Values estimated by a neural network for possibly hypothetical materials

RbGeBr₃ (#33) / ML-HSE06 / predicted bandgap energy: 2.6 eV
Sc2W3O12 (Pbcn), V on Sc's site / ML-r²SCAN with HSE06 band edges (remark: further charges may be stable) / (0/-1) CTL above the VBM: 4.7 eV
TiO₂(100) [P4₂/mnm] on top of KErTe₂(10-14) / ML-r²SCAN+rVV10 (remark: this method failed a lab check) / work of separation: 0.7 J m-2
amorphous Pb₂₇.₁Zr₁₅.₃O₅₇.₆ / ML-r²SCAN with HSE06's shift (remark: a learned potential made the glass; this method failed a lab check) / predicted Tauc-plot optical bandgap: 2.9 eV
Ba4Hf3TiO12 (Im-3m) / ML-r2SCAN / high-frequency dielectric constant ε_∞: 4.7
RuSi64 (P-43m), Ru vacancy, in the growth that favours it most / ML-r²SCAN with HSE06 band edges (remark: further charges may be stable) / defect formation energy E^f for a mid-gap Fermi level: 1.7 eV
amorphous LaYO3 on monolayer MoS2 / ML-r²SCAN with hybrid band edges (remark: a learned potential made the glass; this method failed a lab check) / conduction-band edge of LaYO₃ above that of MoS₂: 3.7 eV
Ba2HfTcO6 (Fm-3m), at 300 K / ML-r²SCAN+U / isotopically pure lattice thermal conductivity: 11 W m⁻¹ K⁻¹
Lu₂Si₂O₇ (#12) / ML-HSE06 / heat of formation: -3.4 eV atom⁻¹
ML GaS on a VS₂ electrode / ML-r²SCAN+rVV10 with HSE06 band edges (remark: this method failed a lab check) / Schottky barrier height for electrons: 2.0 eV
intermetallic SrPt₄Ag₈ (#139), neutral silver vacancy, Ag-rich conditions / ML-r2SCAN / formation enthalpy: 0.8 eV
Ba2Ga2(B2O5)(BO3)2 (Cc) / ML-PBE0 / predicted bandgap energy: 6.8 eV
ThOSe(001) on top of Cu₂ZnSiTe₄(001) / ML-r²SCAN+rVV10 (remark: this method failed a lab check) / work of separation: 0.6 J m-2
CaSiO3 (P21/c) / ML-r2SCAN / static dielectric constant κ: 8
LaInO₃/NaSbO₃, (001) orientation, at the in-plane lattice constant of CaZr₀.₇₅Ti₀.₂₅O₃ / an ML model of a dielectric-dependent hybrid + spin-orbit coupling (remark: this method failed a lab check) / conduction-band edge of NaSbO₃ above that of LaInO₃: -2.8 eV
TiIr₃ contact on N-terminated diamond(111) / ML-r²SCAN with HSE06 band edges (remark: this method failed a lab check) / Schottky barrier height for electrons: 1.7 eV
BaSm₄Zn₃Sb₄O₄ (#164) / ML-r2SCAN (remark: without LO-TO splitting) / maximum zone-center phonon frequency (no LO-TO splitting): 466 cm⁻¹
Li₅Ge₂BO₈ (#1), (0 0 1)-oriented surface, from the bulk band edges / ML-r2SCAN / E_vac − E_VBM: 6.7 eV
Ni₃AgO (nickel silver oxide) (#160), Agᵢ migration, path: the easiest / ML-r²SCAN on a learned potential's paths / diffusion barrier: 0.2 eV
amorphous Hf₂₇.₁Lu₈Al₄.₈O₃₃.₇N₂₆.₅ / ML-r²SCAN+rVV10 (remark: a learned potential made the glass) / per-atom formation energy: -2.8 eV atom⁻¹
intermetallic ThRhGa (#189) / ML-r2SCAN / electrical resistivity at 300 K: 48 μΩ-cm
Al₁₅VNiMo₃₅W₇ (#115) / ML-r2SCAN / predicted bandgap energy: 0.0 eV
GaGeO₃ (#162), antimony-for-germanium substitution / an ML model of the study of a defect (r²SCAN, against HSE06's band edges) (remark: further charges may be stable) / defect formation energy at mid-gap under the most favorable growth conditions: 1.3 eV
ML MoSSe (Se side down) on a NbS₂ electrode / ML-r²SCAN+rVV10 / unrelaxed separation energy per unit area: 0.4 J m-2
YGe₃N₅ (#20) / ML-r2SCAN / bulk modulus: 149 GPa
Mn₂FeGe (manganese iron germanide) (#123), neutral germanium vacancy, Ge-rich conditions / ML-r2SCAN / formation enthalpy: 2.0 eV
film of TiN(001) on CaO(110) (rock salt type) / ML-r²SCAN+rVV10 with HSE06 band edges / Schottky barrier height for electrons: 1.4 eV
intermetallic Ti₈Zn (#139) / ML-r2SCAN / electrical resistivity at 300 K: 119 μΩ-cm
NaMn2Te4 (R-3m), (0001) surface / an ML model of the study of adsorption in HSE06 (starting from r²SCAN's structures) / DFT-HSE06 adsorption energy of atomic nitrogen: 2.2 eV
ScAs contact on 4H-SiC(0001) / ML-r²SCAN with HSE06 band edges (remark: this method failed a lab check) / Schottky barrier height for electrons: 1.5 eV
ML ZrS₃ on a MoSi₂(110) electrode / ML-r²SCAN+rVV10 / unrelaxed separation energy per unit area: 1.5 J m-2
TaFeCoSbO₈ (#2) / ML-r²SCAN+U, with HSE06's ε∞ / static dielectric constant κ: 25